Surrogate-model predictions

- wurtzite GaN [P6₃mc], pair made of cobalt in an interstitial position and a gallium vacancy: ML-HSE06 pair binding energy (Fermi level in the middle of the gap, energy released on pairing) 4.01 eV